| Compound | Symmetry | Theory | Remark | Highest optical phonon frequency at Γ [cm-1] |
|---|---|---|---|---|
| triclinic Zr24GeO47 | P1 | ML-r2SCAN | without LO-TO splitting | 755 |
| Cs2Ti6O13 | C2/m | ML-r2SCANh | without LO-TO splitting | 918 |